{"compound": "tetragonal Ca2Ag3Al4Sc", "space_group": "P-4m2, tetragonal", "method": "ML-r2SCAN", "ρλ figure of merit along the worst transport axis [×10⁻¹⁶ Ω m²]": 31}